crystal & symmetry & theory & E$_{coh}$ per atom [eV atom⁻¹] \\
\hline
Mg$_2$SnSe$_3$S & Pnma & ML-r2SCAN+rVV10 & 3.65 \\